Estimates for ideal, clean interfaces

When tetragonal MoB(001) on top of tetragonal Ba2Nb5O9(001) is calculated with estimated r2SCAN+rVV10, the work of separation is 1.5 J/m². When cubic PtAl(100) on top of hexagonal Cr2AlC(0001) is calculated with estimated r2SCAN+rVV10, the work of separation is 4.1 J/m². When hexagonal Pt2Si3(10-10) on top of rhombohedral LiRhO2(10-14) is calculated with estimated r2SCAN+rVV10 (remark: this method failed a lab check: work of separation), the work of separation is 2.2 J/m². We ran estimated r2SCAN+rVV10 on P63/m Nb3Se4(10-10) on Fm-3m Pt(100) and found that its work of separation is 2.5 J/m². We ran estimated r2SCAN+rVV10 on tetragonal KAlF4(001) on top of cubic PbTe(100) and found that its work of separation is 0.2 J/m². We ran estimated r2SCAN+rVV10 on Fm-3m CoSi2(111) on P63/mmc La(0001) and found that its work of separation is 3.7 J/m². When Fe(110) on top of TiAl-terminated Ti3AlC(111) is calculated with estimated r2SCAN+rVV10 (remark: this method has passed no lab check, and failed one on pairs that react), the work of separation is 4.8 J/m². When tetragonal VNi3(001) on top of hexagonal MoSe2(0001) is calculated with estimated r2SCAN+rVV10 (remark: this method failed a lab check: work of separation), the work of separation is 1.5 J/m². We ran estimated r2SCAN+rVV10 on face-centered cubic Pd(111) on top of ilmenite-type CaSnO3(0001) (remark: this method failed a lab check: work of separation) and found that its work of separation is 0.8 J/m². When Cu3Au-type HfIr3(110) on top of tetragonal Ir3Si(110) is calculated with estimated r2SCAN+rVV10, the work of separation is 5.3 J/m². We ran estimated r2SCAN+rVV10 on monoclinic Ni3Sn4(100) on top of face-centered cubic Au(111) and found that its work of separation is 2.5 J/m². We ran estimated r2SCAN+rVV10 on TiO2(110) [P4_2/mnm] on top of loellingite FeAs2(010) and found that its work of separation is 0.4 J/m². When Fm-3m Yb(100) on P-3m1 Tm2O2S(0001) is calculated with estimated r2SCAN+rVV10 (remark: this method failed a lab check: work of separation), the work of separation is 1.8 J/m². We ran estimated r2SCAN+rVV10 on I41md NbAs(001) on I4/mcm BaTe2(112) (remark: this method failed a lab check: work of separation) and found that its work of separation is 2.6 J/m². When monoclinic CuAl(001) on top of tetragonal PbTiO3(100) is calculated with estimated r2SCAN+rVV10 (remark: this method failed a lab check: work of separation), the work of separation is 2.2 J/m². We ran estimated r2SCAN+rVV10 on α-Ta(100) on top of tetragonal Mo5Ge3(100) and found that its work of separation is 3.3 J/m². We ran estimated r2SCAN+rVV10 on cubic C(100) on top of orthorhombic GeS(100) and found that its work of separation is 2.7 J/m². When hexagonal MnSb(10-10) on top of orthorhombic LaInO3(001) is calculated with estimated r2SCAN+rVV10 (remark: this method failed a lab check: work of separation), the work of separation is 1.3 J/m². We ran estimated r2SCAN+rVV10 on P21/m ZrTe3(001) on R-3m LiCoO2(10-14) (remark: this method failed a lab check: work of separation) and found that its work of separation is 0.4 J/m². When cubic MgAu(111) on top of hexagonal Hf5Si3(0001) is calculated with estimated r2SCAN+rVV10, the work of separation is 3.5 J/m². We ran estimated r2SCAN+rVV10 on monoclinic Ca3V2O8(201) on top of tetragonal Cu2HgGeS4(103) and found that its work of separation is 0.8 J/m². When fluorite-type PtIn2(110) on top of orthorhombic CuSe2(010) is calculated with estimated r2SCAN+rVV10, the work of separation is 1.2 J/m². We ran estimated r2SCAN+rVV10 on trigonal Ti2O(01-11) on top of cubic ZnAl2O4(100) (remark: this method failed a lab check: work of separation) and found that its work of separation is 3.2 J/m². When hexagonal Ho(0001) on top of hexagonal CaAgAs(10-10) is calculated with estimated r2SCAN+rVV10 (remark: this method failed a lab check: work of separation), the work of separation is 2.5 J/m². When P42/ncm AuBr(001) on P-4m2 AlInAs2(001) [zincblende (100)] is calculated with estimated r2SCAN+rVV10, the work of separation is 0.4 J/m². When cubic Laves phase ScNi2(111) on top of α-Ta(110) is calculated with estimated r2SCAN+rVV10, the work of separation is 4.9 J/m². When Pnma TlAgTe(001) on Pnma SrCaGe(100) is calculated with estimated r2SCAN+rVV10, the work of separation is 1.3 J/m². When tetragonal Hf2Ge(101) on top of cubic perovskite RbCaF3(110) is calculated with estimated r2SCAN+rVV10 (remark: this method failed a lab check: work of separation), the work of separation is 1 J/m². We ran estimated r2SCAN+rVV10 on Cu3Au-type HfIr3(100) on top of orthorhombic InGaN2(010) [wurtzite (10-10)] (remark: this method failed a lab check: work of separation) and found that its work of separation is 3.1 J/m². We ran estimated r2SCAN+rVV10 on face-centered cubic Pd(100) on top of NaCl-type InTe(100) and found that its work of separation is 2.4 J/m². We ran estimated r2SCAN+rVV10 on NaCl-type HoS(100) on top of tetragonal Bi2O2Te(101) (remark: this method failed a lab check: work of separation) and found that its work of separation is 1.3 J/m². When face-centered cubic Pt(100) on top of B2 SmRh(100) is calculated with estimated r2SCAN+rVV10, the work of separation is 4.6 J/m².